Output of a DFT surrogate for possibly hypothetical materials.

When BiOBr monolayer in contact with PdBi2 is calculated with ML-r2SCAN+rVV10, the work of adhesion W_adh for rigid separation is 0.28 J/m².

We ran ML-r2SCAN+rVV10 on double-layer LuOCl (remark: this method failed a lab check) and found that its W_sep is 0.295 J/m².